Estimated by a model fitted to DFT

compound; case; theory; remark; location of ε(0/-2) above the valence band edge [eV]
wurtzite AlN; interstitial H next to interstitial N; surrogate HSE06; shallow levels aren't counted; 4.27